Machine-learning estimates, not calculations

zincblende gallium phosphide (space group F-43m), complex formed by Ga-site In and Ga-site C; ML-predicted HSE06 (remark: shallow levels aren't counted); donor level (+/0) above Ev 1.57 eV
alpha-alumina, complex formed by interstitial Al and an O vacancy defect; surrogate HSE06; binding energy Eb (isolated defects minus complex) for Fermi level in the middle of the gap 1.95 eV
α-quartz silica, complex formed by vanadium in an interstitial position and Li in an interstitial position; ML-HSE06 (remark: shallow levels aren't counted); donor level (+/0) above Ev 5.15 eV
ferroelectric orthorhombic hafnium oxide, complex formed by Fe in an interstitial position and Hf-site Ag; ML-estimated HSE06; binding energy Eb (isolated defects minus complex) for Ag(Hf)⁰ + Fe(i)³⁺ ⇌ (Ag(Hf)–Fe(i))³⁺ 1.52 eV
monoclinic ZrO2 (space group P21/c), Sr on Zr's site next to interstitial C; ML-estimated HSE06; binding energy Eb (isolated defects minus complex) for Sr(Zr)²⁻ + C(i)⁻ ⇌ (Sr(Zr)–C(i))³⁻ 0.03 eV
c-silicon, complex formed by O in an interstitial position and substitutional Ag; ML-HSE06; binding energy Eb (isolated defects minus complex) for Ag(Si)⁺ + O(i)⁰ ⇌ (Ag(Si)–O(i))⁺ 0.64 eV
hexagonal gallium nitride (space group P6_3mc), H diffusing interstitially, wurtzite, q=-1; ML-predicted r2SCAN; migration barrier 1.65 eV
β-gallium oxide, complex formed by Li in an interstitial position and O-site F; ML-estimated HSE06; binding energy Eb (isolated defects minus complex) for Fermi level at the conduction band minimum -0.39 eV
BN (space group F-43m), interstitial Cr next to interstitial K; ML-estimated HSE06 (remark: shallow levels aren't counted); acceptor level (0/-) below Ec 0.05 eV